A fitted model's guesses for possibly hypothetical materials (not calculations).

ML-r²SCAN+U and HSE06 run on RbBa2NpO5 (space group Immm) finished: εs = 17.1
ML-r²SCAN+rVV10 run on Lu(SeO3)Cl (space group Pc) (remark: without LO-TO splitting) finished: highest Γ-point phonon frequency = 864 1/cm